At the ML-RPBE level, the cubic TiVTc2(110) surface (space group Fm-3m) shows an Ead of F using RPBE of -1.50 eV.
At the ML-r²SCAN level, orthorhombic Lu2IrB6 (space group Pbam) shows a predicted Eg of 0.00 eV.
According to ML-r2SCAN with HSE06 band edges, a Mn-for-O substitution (Mn_O) in rhombohedral ScBO3 (space group R-3c) (remark: further charges may be stable) has a (0/-1) acceptor level above the valence band of 4.82 eV.
According to ML-r²SCAN, largely disordered Be3Ni on top of amorphous alumina (remark: a learned potential made the glass; this method failed a lab check) has a Φm,eff of 3.98 eV.
According to ML-r2SCAN+rVV10, the cubic titanium carbide (100)/hexagonal aluminum nitride (0001)A interface (remark: this method failed a lab check) has a work of separation W_sep of 2.67 J/m².
At the ML-r2SCAN+rVV10 with HSE06 band edges level, cubic LuRh2(110)/α-CaF2(110) (remark: this method failed a lab check) shows an n-type barrier height of 2.24 eV.
At the ML-r2SCAN, quasi-harmonic to first order level, antiperovskite Sc3SnC shows a mean linear thermal expansion coefficient at 300 K from r2SCAN of 8.4 ppm/°C.
At the ML-r2SCAN with hybrid band edges level, the single-layer molybdenum disulfide/amorphous Al0.7Ta0.3O1.54N0.17 interface (remark: a learned potential made the glass; this method failed a lab check) shows a CBO (Al0.7Ta0.3O1.54N0.17 relative to MoS2) of 1.69 eV.
According to ML-HSE06 + SOC, the Mg0.75Zn0.25Se–Ga0.4375In0.5625As heterointerface, coherently strained to (001)-oriented InAs (remark: this method failed a lab check) has a CBO (In0.5625Ga0.4375As relative to Zn0.25Mg0.75Se) of -1.06 eV.
At the ML-HSE06 level, rhombohedral Sc3GaO6 (space group R-3) shows a clamped-ion dielectric permittivity ε(∞) of 3.86.
At the ML-r2SCAN+rVV10 level, the cubic iridium(100)/orthorhombic beryllium silicon nitride (010) interface (remark: this method failed a lab check) shows a work of separation W_sep of 3.14 J/m².
According to ML-r2SCAN+rVV10, the body-centered cubic sodium(110)/orthorhombic cadmium diphosphide (100) interface (remark: this method failed a lab check) has a work of separation W_sep of 0.75 J/m².
According to ML-r²SCAN, PrZr2F11 (space group Ibam) has a hole effective mass of 11.8 m_0.
According to ML-r2SCAN+rVV10, orthorhombic Tl2LaP2S7 (space group Fmmm) (remark: without LO-TO splitting) has a highest phonon wavenumber at q = 0 (without LO–TO splitting) of 603 cm^-1.
At the ML-RPBE level, the hexagonal Pd(10-12) surface (space group P63/mmc) shows an Ead of H using RPBE of -0.39 eV.
According to ML-r2SCAN+rVV10, W10Si58C32 glass (3.112 g/cc) (remark: a learned potential made the glass) has a Young modulus of 266 GPa.
At the ML-HSE06 + SOC level, In0.375Al0.125Ga0.5As0.9375P0.0625/In0.125Al0.875As on InP(001) (remark: this method failed a lab check) shows a CBO (In0.125Al0.875As relative to In0.375Al0.125Ga0.5As0.9375P0.0625) of 0.51 eV.
At the ML-r²SCAN level, cubic AlReCdH6 (space group F-43m) shows a hole effective mass of 2.30 m_0.
At the ML-r2SCAN with HSE06 band edges level, a C-for-O substitution (C_O) in monoclinic Ba3Mn3O7 (space group Cc) (remark: further charges may be stable) shows a (+1/0) donor level above the valence band of 1.33 eV.
According to ML-r²SCAN, hexagonal Zr2Re3Os (space group P63/mmc) has a predicted Eg of 0.00 eV.
According to ML-r2SCAN with HSE06's shift, amorphous Ti66Se34 (remark: a learned potential made the glass; this method failed a lab check) has a predicted optical band gap Eg from the Tauc plot of 2.82 eV.
At the ML-r²SCAN level, the (10-12) surface of Nb2Cu3Ga (space group P63/mmc) shows a work function φ of 4.10 eV.
At the ML-r2SCAN with HSE06's shift level, 85.1TiO2·14.9Ta2O5 glass (remark: a learned potential made the glass; this method failed a lab check) shows a predicted optical band gap Eg from the Tauc plot of 4.11 eV.
At the ML-r2SCAN+rVV10 with HSE06 band edges level, P213 PtAl(110) on Pnma BaCu2S2(100) (remark: this method failed a lab check) shows an n-type barrier height of 1.26 eV.
At the ML-r2SCAN with HSE06's shift level, amorphous Ge47Zr42Si11 oxide (remark: a learned potential made the glass; this method failed a lab check) shows a predicted optical band gap Eg from the Tauc plot of 5.29 eV.
At the ML-HSE06 + SOC level, the Al0.125Ga0.875As0.5P0.5–Ga0.9375In0.0625As heterointerface, coherently strained to (001)-oriented GaAs (remark: this method failed a lab check) shows a CBO (In0.0625Ga0.9375As relative to Al0.125Ga0.875As0.5P0.5) of -0.35 eV.
According to an ML model of a dielectric-dependent hybrid + SOC, β-Al0.75Ga1.25O3/β-Al0.25In0.25Ga1.5O3 on β-Sc2O3(001) (remark: this method failed a lab check) has a VBO (β-Al0.75Ga1.25O3 relative to β-Al0.25In0.25Ga1.5O3) of -0.04 eV.
At the ML-r²SCAN level, AlLa on top of amorphous alumina (remark: a learned potential made the glass; this method failed a lab check) shows a Φm,eff of 3.37 eV.
According to ML-r²SCAN, hexagonal Y3Te2S2 (space group P63/mmc) has a plasma energy of 2.24 eV.
According to ML-r2SCAN+rVV10 with HSE06 band edges, orthorhombic copper diselenide (010)/orthorhombic Cd2GeAs4(001) (remark: this method failed a lab check) has an n-type barrier height of 0.73 eV.
At the ML-r2SCAN+rVV10 level, Pt(001) on YF3(010) (β-YF3 structure) (remark: this method failed a lab check) shows a work of separation W_sep of 0.44 J/m².
According to ML-r²SCAN, NiTc on top of amorphous zirconia (remark: a learned potential made the glass; this method failed a lab check) has a Φm,eff of 4.33 eV.